These calculated values have been blurred a little, so none is exact.

Within the approximate HSE06 hybrid DFT approximation, the E_b (positive = bound) for neutral pair from neutral constituents for the complex formed by a Li-on-Zn substitution and an Al-on-Zn substitution in monoclinic InGaZnO₄ (IGZO) (P2/m, ordered alloy phase) takes the value 2.62 eV.
The value we adopt for the approximate HSE06 hybrid DFT E_b (positive = bound) for neutral pair from neutral constituents of Be on Al's site next to O on As's site in zinc-blende AlAs (F-43m) is about 2.72 eV.
When Ge on Ga's site next to interstitial F in wurtzite GaN (P63mc) (remark: F_i can rearrange into a lower defect) is treated with approximate HSE06 hybrid DFT, the E_b (positive = bound) for neutral pair from neutral constituents is 3.06 eV.
The approximate HSE06 hybrid DFT data give the E_b (positive = bound) for neutral pair from neutral constituents for the complex formed by a Cl-on-O substitution and an Al-on-Zr substitution in baddeleyite (zirconia) as about 6.2 eV.
With approximate HSE06 hybrid DFT, the E_b (positive = bound) for neutral pair from neutral constituents for the complex formed by a N interstitial and a Sc-on-Ga substitution in hexagonal gallium nitride is 0.8 eV.
With approximate HSE06 hybrid DFT, the E_b (positive = bound) for neutral pair from neutral constituents for the complex formed by a Mg-on-Ga substitution and an Al-on-Ga substitution in wurtzite gallium nitride is -0.33 eV.
Estimated E_b (positive = bound) for neutral pair from neutral constituents for the complex formed by a Be-on-Ga substitution and an As-on-Ga antisite defect in zinc-blende gallium arsenide (approximate HSE06 hybrid DFT): 1.0 eV.
Estimated E_b (positive = bound) for neutral pair from neutral constituents for interstitial H next to interstitial O in α-quartz SiO2 (P3221) (approximate HSE06 hybrid DFT): 3.6 eV.
Within the approximate HSE06 hybrid DFT approximation, the E_b (positive = bound) for neutral pair from neutral constituents for the complex formed by an Y-on-Hf substitution and an Al-on-Si substitution in hafnon (hafnium silicate) takes the value 0.3 eV.
The short answer is that the approximate HSE06 hybrid DFT E_b (positive = bound) for neutral pair from neutral constituents for Mg on B's site next to Mg on B's site in h-BN (P63/mmc) (remark: Mg_B–Mg_B can rearrange into a lower defect) is about 3.24 eV.
Modelling the complex formed by an O vacancy and a F-on-O substitution in wurtzite beryllium oxide (P6₃mc) with approximate HSE06 hybrid DFT, one finds that the E_b (positive = bound) for neutral pair from neutral constituents is 0.73 eV.
Method: approximate HSE06 hybrid DFT; property: E_b (positive = bound) for neutral pair from neutral constituents; structure: the complex formed by a Fe interstitial defect and a substitutional Ge dopant in c-silicon; value: about 0.22 eV.
If you need the E_b (positive = bound) for neutral pair from neutral constituents for the complex formed by a N-on-O substitution and a C-on-O substitution in corundum (alumina), approximate HSE06 hybrid DFT gives about 2.33 eV.
This section concerns the complex formed by a Cr interstitial defect and a substitutional B dopant in diamond cubic silicon, whose E_b (positive = bound) for neutral pair from neutral constituents in approximate HSE06 hybrid DFT is about 1.39 eV.
